According to ML-DFT-HSE06, Er1 O8 Ta2 Tb1 (space group P1̄, No. 2) (remark: 4f levels left out) has a predicted band gap E_g of 5.59 eV.
According to ML-DFT-HSE06, P3 S1 Sc6 Se2 (space group C2/m, No. 12) has a predicted band gap E_g of 0.00 eV.
At the ML-DFT-HSE06 level, C12H13BrO2 (space group C2) shows a predicted band gap E_g of 4.57 eV.
At the ML-DFT-HSE06 level, Al3 B17 N18 (space group Amm2, No. 38) shows a predicted band gap E_g of 1.55 eV.
At the ML-DFT-HSE06 level, iron(III) sulfide (space group P3̄m1, No. 164) shows a predicted band gap E_g of 0.20 eV.
According to ML-DD-RSH-CAM with spin-orbit coupling, Be3 Te4 Zn1 (space group P3m1, No. 156) has a predicted band gap E_g of 2.42 eV.
According to ML-DFT-HSE06, In1 P3 Rb6 (space group P1, No. 1) has a predicted band gap E_g of 1.13 eV.
According to ML-DFT-HSE06, Cs5 K1 O7 Ti2 (space group P2₁, No. 4) has a predicted band gap E_g of 4.90 eV.
According to ML-DFT-HSE06, Gd3 Lu1 Nb4 O16 (space group I4̄2m, No. 121) has a predicted band gap E_g of 5.45 eV.
At the ML-DFT-HSE06 level, Bi1 La3 O4 Pu1 S1 (space group P4mm, No. 99) shows a predicted band gap E_g of 0.13 eV.
According to ML-DFT-HSE06, CaV2Si21O48 (space group C2) has a predicted band gap E_g of 4.16 eV.
According to ML-DFT-HSE06, CaSr(CO3)2 (space group C2/c) has a predicted band gap E_g of 6.76 eV.